Properties predicted by machine learning for materials that may not exist.

Crystal, Method, Remark, Predicted E_g (without band tails) [eV]
a-Se52Ge37Ga11, ML-r2SCAN+D3, a learned potential made the glass, 1.6